InAs1−xPx (x = 0.625)/AlAs1−xPx (x = 0.9375) heterojunction on InP(001) by ML-HSE06+SOC (remark: this method failed a lab check) => conduction band offset (AlAs0.0625P0.9375 relative to InAs0.375P0.625) 0.16 eV
InxGa1−xAs (x = 0.4375)/In0.1875Al0.375Ga0.4375As heterojunction on AlAs0.66Sb0.34(110) by ML-HSE06+SOC (remark: this method failed a lab check) => conduction band offset (In0.1875Al0.375Ga0.4375As relative to In0.4375Ga0.5625As) 0.39 eV
Al0.125Ga0.875As/GaAs0.4375P0.5625 on GaAs(001) by ML-HSE06+SOC (remark: this method failed a lab check) => conduction band offset (GaAs0.4375P0.5625 relative to Al0.125Ga0.875As) 0.18 eV
Al0.1875Ga0.8125As0.1875P0.8125/GaAs1−xPx (x = 0.25) heterojunction on GaAs(001) by ML-HSE06+SOC (remark: this method failed a lab check) => conduction band offset (GaAs0.75P0.25 relative to Al0.1875Ga0.8125As0.1875P0.8125) 0.07 eV
aluminum phosphide/GaAs1−xPx (x = 0.875) heterojunction on GaAs(001) by ML-HSE06+SOC (remark: this method failed a lab check) => conduction band offset (GaAs0.125P0.875 relative to AlP) 0.40 eV
Al0.3125Ga0.6875P0.8125Sb0.1875/GaAs1−xSbx (x = 0.3125) heterojunction on GaSb(001) by ML-HSE06+SOC (remark: this method failed a lab check) => conduction band offset (GaAs0.6875Sb0.3125 relative to Al0.3125Ga0.6875P0.8125Sb0.1875) -0.19 eV
CdSe0.5Te0.5/Zn0.1875Mg0.8125Te on In0.125Al0.875Sb(001) by ML-HSE06+SOC (remark: this method failed a lab check) => conduction band offset (Zn0.1875Mg0.8125Te relative to CdSe0.5Te0.5) 1.33 eV
In0.125Al0.0625Ga0.8125As/CdxMg1−xS (x = 0.0625) heterojunction on GaAs(001) by ML-HSE06+SOC (remark: this method failed a lab check) => conduction band offset (Cd0.0625Mg0.9375S relative to In0.125Al0.0625Ga0.8125As) 0.52 eV